Surrogate-model predictions

HfZrO4 in Pc, Fe on Zr's site next to Ga on Hf's site, an ordered alloy by estimated HSE06 hybrid DFT (remark: shallow levels aren't counted) → (-3/-4) transition level above the valence band 5.34 eV
wurtzite AlN in No. 186, defect pair of As replacing N and Sn replacing Al by ML-predicted HSE06 hybrid DFT → complex binding energy for p-type limit, EF = Ev (isolated defects minus complex) -1.23 eV
alpha-Al2O3 in No. 167, defect pair of Mn replacing Al and Sn replacing Al by ML-estimated HSE06 hybrid DFT → complex binding energy for neutral defects (isolated defects minus complex) 3.13 eV
monoclinic HfO2 in No. 14, defect pair of Be replacing Hf and Te replacing O by surrogate HSE06 hybrid DFT → complex binding energy for Be_Hf⁰ + Te_O⁺² → (Be_Hf-Te_O)⁺² (isolated defects minus complex) 5.52 eV
zinc-blende InP in No. 216, defect pair of As replacing In and Na replacing In by surrogate HSE06 hybrid DFT → complex binding energy for As_In⁺² + Na_In⁻² → (As_In-Na_In)⁰ (isolated defects minus complex) 1.33 eV
CuAu-I ordered InGaAs2 in P-4m2, Be on Ga's site next to Li on In's site, an ordered alloy by ML-HSE06 hybrid DFT → complex binding energy for Be_Ga⁻¹ + Li_In⁻¹ → (Be_Ga-Li_In)⁻² (isolated defects minus complex) -0.19 eV
β-Ga2O3 in No. 12, defect pair of Ti replacing Ga and a C interstitial defect by estimated HSE06 hybrid DFT → complex binding energy for Ti_Ga⁺¹ + C_i⁰ → (Ti_Ga-C_i)⁺¹ (isolated defects minus complex) 0.34 eV
4H-SiC, defect pair of Sn replacing C and Y replacing C by ML-estimated HSE06 hybrid DFT (remark: shallow levels aren't counted) → (+1/0) donor level above the valence band 1.71 eV
diamond-cubic Ge in No. 227, defect pair of a substitutional Si dopant and a Cu interstitial defect by ML-estimated HSE06 hybrid DFT → complex binding energy for n-type limit, EF = Ec (isolated defects minus complex) 0.04 eV
Si-I, Al-vacancy complex by estimated HSE06 hybrid DFT (remark: shallow levels aren't counted) → (0/-1) acceptor level above the valence band 0.57 eV
wurtzite GaN, defect pair of Hf replacing Ga and Se replacing N by surrogate HSE06 hybrid DFT → complex binding energy for Hf_Ga⁺¹ + Se_N⁺¹ → (Hf_Ga-Se_N)⁺² (isolated defects minus complex) -0.72 eV
rhombohedral YOF, interstitial Au diffusion, 1+ charge state by ML-r2SCAN meta-GGA → migration barrier 1.2 eV